Machine-learning estimates, not calculations

Task: estimate the ML-predicted hybrid DFT (HSE06) result for Br on O's site next to interstitial Co in cubic Sc2O3 (Ia-3) (remark: shallow levels aren't counted).
Answer: acceptor ionization energy (0/-) 5.16 eV